Estimated by a model fitted to DFT

Cd(0001) on SrO(110) (rock salt structure) by ML-estimated r²SCAN+rVV10 (remark: this method failed a lab check: a work of adhesion's change between two substrates) -> W_sep 1.07 J/m2